Mo12NbO48SbZr4 (space group P31m); ML-r²SCAN+rVV10; shear modulus 20.4 GPa